{"compound": "Zn6GeSi2Se12", "space_group": "I-42m", "system": "(105) surface", "method": "ML-r2SCAN+rVV10", "ionization potential [eV]": 5.8}
{"compound": "Sr0.5Pb0.5SnO3/Ba0.5Sr0.5Hf0.75Ti0.25O3 heterostructure grown on LaGaO3(001)", "method": "an ML model of a dielectric-dependent hybrid+SOC", "remark": "this method failed a lab check", "electron barrier from the first layer into the second [eV]": 0.4}
{"compound": "SiC:H glass (14 at.% Si, 40 at.% C and 46 at.% H, ρ = 1.864 g/cm³)", "method": "ML-r2SCAN+rVV10", "remark": "a learned potential made the glass", "Young's modulus [GPa]": 92}
{"compound": "SmIrGe2", "space_group": "Immm", "system": "Ir migration by the vacancy mechanism, path: the easiest", "method": "ML-r2SCAN on a learned potential's paths", "migration barrier [eV]": 2.3}
{"compound": "Cu7Au", "space_group": "Fm-3m, No. 225", "system": "copper diffusing interstitially, path: the easiest", "method": "ML-r2SCAN on a learned potential's paths", "migration barrier [eV]": 0.1}
{"compound": "LaTbTiSnO7", "space_group": "P21/c, No. 14", "method": "ML-r²SCAN", "mean electron effective mass [electron masses]": 3}
{"compound": "ZrW2(111) (Fd-3m)/HfZrO4(101) (P-1) [baddeleyite (-101)] stack", "method": "ML-r2SCAN+rVV10 with HSE06 band edges", "remark": "this method failed a lab check", "electron barrier [eV]": 1.1}
{"compound": "bilayer WAg2Se4", "method": "ML-r2SCAN+rVV10", "remark": "this method failed a lab check", "work of separation [J/m²]": 0.28}
{"compound": "Ba2ZnGe2O7", "space_group": "P-421m", "system": "In on Zn's site", "method": "ML-HSE06", "remark": "further charges may be stable", "transition level above valence band (+1/0) [eV]": 4.5}
{"compound": "Ca3Al4O9", "space_group": "P-1, No. 2", "system": "substitutional potassium on the calcium site (K_Ca)", "method": "ML-r2SCAN with HSE06 band edges", "remark": "further charges may be stable", "transition level above valence band (0/-1) [eV]": 1.8}
{"compound": "HfV2As6O14", "space_group": "P-31c, No. 163", "method": "ML-r2SCAN+U", "remark": "without LO-TO splitting", "highest zone-center phonon frequency [cm⁻¹]": 884}
{"compound": "ScIn3/O-terminated diamond(001) interface", "method": "ML-r2SCAN with HSE06 band edges", "remark": "this method failed a lab check", "electron barrier [eV]": 3.5}
{"compound": "CaAgP", "space_group": "P63/mmc, No. 194", "method": "ML-r²SCAN", "shear modulus [GPa]": 39}
{"compound": "GaGeTeSe glass (atomic ratio Ga:Ge:Te:Se = 11:47:24:18)", "method": "ML-r2SCAN+rVV10", "remark": "a learned potential made the glass", "formation energy [eV/atom]": -0.1}
{"compound": "Sr10Ca5P9Cl3O36", "space_group": "Cmm2, No. 35", "method": "ML-r²SCAN", "predicted band gap [eV]": 5.5}
{"compound": "Ir(111) in contact with bixbyite-type Sc2O3(110)", "method": "ML-r2SCAN+rVV10", "remark": "this method failed a lab check", "work of separation [J/m²]": 1.5}